ML-r²SCAN gives Sb6PSe2S3 (C2/m) a predicted band gap of 0.0 eV.
ML-r²SCAN gives Sn3BiP3C3 (Cmcm) a predicted band gap of 0.0 eV.
ML-r²SCAN gives MgGaSbTe (R3m) a predicted band gap of 0.8 eV.
ML-r²SCAN predicts that CoGe53 (F-43m) has a predicted band gap of 0.0 eV.
ML-r2SCAN+rVV10 predicts that Y2ScO3(OH)S (R-3m) has a predicted band gap of 2.9 eV.
ML-r²SCAN gives Y3AlGa6O16 (P21/c) a predicted band gap of 3.6 eV.
ML-r²SCAN predicts that Ba2Ca4Mn3H33 (R3c) has a predicted band gap of 2.9 eV.
ML-r²SCAN predicts that Sn5Ge4 (P-3m1) has a predicted band gap of 0.0 eV.
ML-r2SCAN+U gives Cs2U3PuO12 (R-3m) a predicted band gap of 1.6 eV.
ML-r²SCAN gives AgNiCo4S8 (F-43m) a predicted band gap of 0.0 eV.
ML-r2SCAN+rVV10 predicts that dizirconium silicide (I41/amd) has a predicted band gap of 0.0 eV.
ML-r2SCAN+rVV10 gives Bi2CaSnO6 (P1) a predicted band gap of 3.0 eV.
ML-r²SCAN predicts that CrRu2Zn (P4/mmm) has a predicted band gap of 0.0 eV.
ML-r²SCAN gives AgSn2As3 (Imm2) a predicted band gap of 0.0 eV.
ML-r²SCAN gives NaCrSi3As2 (R3m) a predicted band gap of 0.0 eV.
ML-r2SCAN+rVV10 predicts that InZrBr5 (C2/c) has a predicted band gap of 2.0 eV.
ML-r²SCAN gives Sc16AlCo6GePd3 (I-4m2) a predicted band gap of 0.0 eV.
ML-r2SCAN+rVV10 gives YClAsI3 (P3) a predicted band gap of 1.4 eV.
ML-r2SCAN+rVV10 gives Ru2(TeH)F3·H2Te (P1) a predicted band gap of 0.9 eV.
ML-r²SCAN predicts that Y4Mo3SnN4 (P4/nmm) has a predicted band gap of 0.0 eV.
ML-r2SCAN+U predicts that Mn5MoO8 (C2) has a predicted band gap of 1.0 eV.
ML-r²SCAN predicts that NbMoO (Pmm2) has a predicted band gap of 0.0 eV.
ML-r²SCAN predicts that KHg2Pt2Ir3Te10 (C2/m) has a predicted band gap of 0.0 eV.
ML-r²SCAN gives ordered MnTe0.75Se0.25 (P-6m2) a predicted band gap of 0.6 eV.